Estimates for ideal, clean interfaces

| Formula | Theory | Remark | W_sep [J/m^2] |
|---|---|---|---|
| HfRu(111) covered by SrRuO3(010) | surrogate r²SCAN+rVV10 | - | 4.3 |
| InF3(0001) covered by TmTl(111) | surrogate r²SCAN+rVV10 | this method failed a lab check: work of separation | 3.2 |
| Pbcn Mo2C(010) on R-3m NaInSe2(10-14) | surrogate r²SCAN+rVV10 | this method failed a lab check: work of separation | 1.8 |
| YI3(0001) covered by Ba3SnO(100) | surrogate r²SCAN+rVV10 | this method failed a lab check: work of separation | 0.6 |